Estimates for ideal, clean interfaces

I41/amd Sn(110) on I-42d AgInS2(110) / ML-estimated r²SCAN+rVV10 (remark: this method failed a lab check: work of separation) / work of separation (WoS): 0.7 J/m²